Machine-learning estimates, not calculations

## P-3m1 Ni2In3(01-11) on P63/mmc V2AlC(0001)
ML-predicted r2SCAN+rVV10 results
ideal work of separation: 3.2 J/m²